Neural-network predictions for known or invented materials:

Within ML-r²SCAN+rVV10, CSeTa2Te [P3m1, #156] is found to have a shear modulus of 48 GPa.

Within ML-r²SCAN, quasi-harmonic to first order, GaPd5Sc6 [Cmmm, #65] is found to have a mean linear thermal expansion at 300 K by r2SCAN of 13 10⁻⁶/K.